Please note that all values here are machine-learned estimates of the indicated method's results, not actual calculations or measurements. Some random noise has been added.

Note on an extra Fe atom between lattice sites at an interface site in the Gd3Si5/Ge(001) stack (remark: an idealized interface): interface segregation energy with surrogate r2SCAN is -3.49 eV.
With surrogate r2SCAN, the best-site segregation energy (interface minus semiconductor interior) for the Mg-on-Si substitution sitting between the CoSi2 film and the Si(111) surface (remark: an idealized interface) is -2.68 eV.
For the Si_Ge substitutional defect at the plane of contact between Yb and Ge(111) (remark: an idealized interface), we find the surrogate r2SCAN segregation energy (energy change on moving the dopant from inside the semiconductor to its most stable interface site) to be about -0.1 eV.
We consider the first-neighbour pair formed by a vacant Ge site and S at an interstitial site in SiGe (F-43m), for which the surrogate HSE06 pair dissociation energy (energy needed to split the neutral pair into isolated neutral defects) is 3.2 eV.
In the case of a defect pair in CeO2 with the V_Ce defect next to the Li_Ce substitutional defect, the binding energy (energy released when two neutral defects form a neutral pair) from surrogate HSE06 is -0.99 eV.
Note on the nearest-neighbour configuration of an interstitial Cu atom and As substituting for O in MgO (Fm-3m): pair stabilization energy (energy saved by combining two neutral defects into a neutral complex) with surrogate HSE06 is 5.6 eV.
The short answer is that the surrogate r2SCAN relaxed work of adhesion for the Sc(0001)-on-B-ended ZrB2(0001) (aluminium diboride structure) interface carrying H at 8.2 atoms per nm² (remark: not checked against measurements) is 6.3 J/m².
In the surrogate HSE06 description of one Pd atom in place of a host Ge atom immediately neighbouring the Br-on-Ge substitution in SiGe, the pair binding strength (energy by which the neutral pair lies below its separate neutral constituents) is 1.5 eV.
Our surrogate r2SCAN estimate of the interface segregation energy (lowest-energy interface site minus semiconductor bulk site) for an extra vanadium atom between lattice sites at the junction of MoN (rock salt) and Si(110) (remark: an idealized interface) is -1.9 eV.
In surrogate r2SCAN, the interface segregation energy associated with the As_Si substitutional defect where amorphous ScTaO4 meets Si(001) (remark: an idealized interface; a learned potential made the glass) is -0.6 eV.
For the pair binding energy (energy of the isolated neutral defects minus that of the neutral pair) for ZnSe with the Co interstitial sitting right next to Ca occupying one Zn site, the surrogate HSE06 value is about 0.0 eV.
Our surrogate HSE06 estimate of the pair binding strength (energy by which the neutral pair lies below its separate neutral constituents) for interstitial Ru next to substitutional F on the N site in BN (F-43m) is 2.2 eV.
